| formula | functional | remark | volumetric mass density [g/cm³] |
|---|---|---|---|
| amorphous Zr52Ta30Hf11Ti7 oxide | ML-r²SCAN+rVV10 | a learned potential made the glass | 6.66 |
| amorphous Si62Ge38 oxide | ML-r²SCAN+rVV10 | a learned potential made the glass | 2.76 |
| non-crystalline (SiO2)0.754(ZnO)0.157(Al2O3)0.047(MgO)0.042 | ML-r²SCAN+rVV10 | a learned potential made the glass | 2.63 |
| non-crystalline (ZnO)0.964(Al2O3)0.036 | ML-r²SCAN+rVV10 | a learned potential made the glass | 5.30 |
| a-Fe78Nb14B8 | ML-DFT (r2SCAN) | a learned potential made the glass | 7.76 |
| non-crystalline (Al2O3)0.299(SiO2)0.545(HfO2)0.156 | ML-r²SCAN+rVV10 | a learned potential made the glass | 3.52 |
| non-crystalline (Nb2O5)0.429(ZrO2)0.571 | ML-r²SCAN+rVV10 | a learned potential made the glass | 4.83 |
| non-crystalline (SiO2)0.87(B2O3)0.102(Al2O3)0.028 | ML-r²SCAN+rVV10 | a learned potential made the glass | 2.15 |